# Properties predicted by machine learning for known or invented materials (not first-principles results)

ML-r²SCAN on a learned potential's paths gives Ta$_{i}$ diffusion in cubic OsTaLiSi (F$\bar{4}$3m) (ion charge: 2, path: the easiest) a diffusion barrier of 1.1 eV.
ML-r2SCAN predicts that the (010) surface plane of orthorhombic Ta$_{6}$C$_{5}$ (Pmmm) has a work function φ of 3.6 eV.
ML-r2SCAN gives the (02$\bar{1}$) surface plane of triclinic PbCs$_{2}$Te$_{2}$ (P$\bar{1}$) an ionisation energy of 3.7 eV.
ML-r2SCAN predicts that BaPb9W10O40 (P1) has a static dielectric constant ε$_{0}$ of 32.
ML-r2SCAN gives trigonal Ca$_{2}$MgC$_{3}$O$_{9}$ (P31c) (temperature: 300 K) an isotopically pure κ$_{ph}$ of 1.9 W/m·K.
ML-r²SCANh predicts that monoclinic Y$_{15}$LuO$_{24}$ (C2) (remark: without LO-TO splitting) has an ω$_{max}$(Γ) of 600 cm-1.
ML-r²SCAN with HSE06 band edges gives vanadium substituting for Rh in cubic Rh$_{2}$BaO$_{4}$ (Fd$\bar{3}$m) (remark: further charges may be stable) a (+/0) charge transition level above the VBM of 1.3 eV.
ML-r²SCAN+rVV10 predicts that triclinic C$_{3}$H$_{6}$IN$_{3}$S$_{2}$ (P1) has an estimated band gap E$_{g}$ of 2.7 eV.
ML-r²SCAN+U predicts that RbCo(SO4)2 (P-1) has an electron band mass of 15 m_e.
ML-r2SCAN predicts that RbTaTeO6 (Imma) (at 300 K) has an isotopically pure κ$_{ph}$ of 3.1 W/m·K.
ML-r2SCAN predicts that hexagonal In$_{12}$Th$_{5}$Si$_{3}$Ge$_{3}$C (P6$_{3}$/mcm) has a plasma frequency ω$_{p}$ of 3.0 eV.
ML-r²SCAN on a learned potential's paths predicts that In diffusion via vacancies in triclinic W$_{2}$In$_{2}$O$_{9}$ (P$\bar{1}$) (ion charge: 3, path: the easiest) has a diffusion barrier of 2.1 eV.